According to ML-HSE06, ordered CdSb1.5P0.5 (C2) has an estimated least direct gap of 1.04 eV.

At the ML-r2SCAN+U level, Cr7(AsO4)6 (P-1) shows an estimated least direct gap of 1.36 eV.

According to ML-r2SCAN, La2CuPtO6 (P21/c) has an estimated least direct gap of 0.68 eV.

According to ML-HSE06, LiFe(O2)2 (P42/n) has an estimated least direct gap of 2.91 eV.

According to ML-r2SCAN, Ba3GaRhO6 (R-3c) has an estimated least direct gap of 2.65 eV.

At the ML-r2SCAN level, GaRhO3 (R3m) shows an estimated least direct gap of 2.00 eV.

According to ML-HSE06, Ba2CuNdO6 (I4/mmm) (remark: 4f levels left out) has an estimated least direct gap of 2.12 eV.

According to ML-r2SCAN+rVV10, P10H8CdCl2F2N2 (P21/c) has an estimated least direct gap of 2.78 eV.

According to ML-r2SCAN+rVV10, Li2Mg7In2Te10Se (Pm) has an estimated least direct gap of 1.86 eV.

According to ML-HSE06, RbNdNb2O7 (P4/mmm) (remark: 4f levels left out) has an estimated least direct gap of 3.44 eV.

According to ML-r2SCAN+rVV10, Tb3In5O12 (Ia-3d) (remark: 4f levels left out) has an estimated least direct gap of 2.49 eV.

According to ML-r2SCAN+U, NaNi2AlO6 (C2/m) has an estimated least direct gap of 1.98 eV.

According to ML-r2SCAN+U, CdPtSnO4 (P4122) has an estimated least direct gap of 1.02 eV.

At the ML-r2SCAN level, Sc3BN4 (R3m) shows an estimated least direct gap of 1.42 eV.

At the ML-HSE06 level, Cs3MgHgSbO6 (C2) shows an estimated least direct gap of 3.44 eV.

According to ML-HSE06, Ge4H7YO6P2S2 (P-1) has an estimated least direct gap of 3.96 eV.

At the ML-r2SCAN level, Ba2CrO5 (I4mm) shows an estimated least direct gap of 1.30 eV.

At the ML-r2SCAN+U level, Sr3ZnOs2O9 (P-3m1) shows an estimated least direct gap of 1.47 eV.

According to ML-r2SCAN, Sr3FeNbO7 (Aea2) has an estimated least direct gap of 1.39 eV.

According to ML-HSE06, NaLi3Mg2Be2Bi4 (P-42m) has an estimated least direct gap of 0.96 eV.

At the ML-r2SCAN+U level, CsLiPuCl6 (P-31c) shows an estimated least direct gap of 1.65 eV.

At the ML-r2SCAN+rVV10 level, Bi2Te2O7 (I-42d) shows an estimated least direct gap of 3.24 eV.

At the ML-r2SCAN+rVV10 level, YMo2SbO9 (C2/c) shows an estimated least direct gap of 3.36 eV.

At the ML-r2SCAN+rVV10 level, C16H13ClO2S (P-1) shows an estimated least direct gap of 2.91 eV.

According to ML-HSE06, YScCl6 (C2) has an estimated least direct gap of 5.43 eV.

At the ML-HSE06 level, Ba3MgSe2S3 (P-62m) shows an estimated least direct gap of 1.98 eV.

According to ML-r2SCAN, LiY2CoSe4 (Pmc21) has an estimated least direct gap of 0.52 eV.

According to ML-HSE06, Cu2In2CaS5 (P1) has an estimated least direct gap of 1.55 eV.

According to ML-HSE06, LiNd6O4(BO3)3Cl2 (C2/c) (remark: 4f levels left out) has an estimated least direct gap of 6.08 eV.

According to ML-r2SCAN+rVV10, Tl2Li2TiSe4 (I-42m) has an estimated least direct gap of 2.20 eV.

According to ML-r2SCAN+U, S7(BiO4)6 (P-1) has an estimated least direct gap of 3.68 eV.

At the ML-r2SCAN+U+rVV10 level, CoWSeO6 (P21) shows an estimated least direct gap of 3.05 eV.